Approximate values: calculated results with some random noise added.

In the approximate r²SCAN description of Mn in the Pt matrix (T = 700 K), the ΔG_seg at grain boundaries is 0.3 eV.
Method: approximate r²SCAN; property: ΔG_seg at grain boundaries; structure: Zr in the Ru matrix (T = 850 K); value: about -0.59 eV.
With exchange and correlation described by approximate r²SCAN, the ΔG_seg at grain boundaries for S in Ru at 650 K is about -1.6 eV.
Density functional theory with approximate r²SCAN puts the ΔG_seg at grain boundaries for B in the Ti matrix (T = 800 K) at -0.20 eV.
Using approximate r²SCAN, we find that the ΔG_seg at grain boundaries for S in the Ir matrix (T = 650 K) is about -1.69 eV.
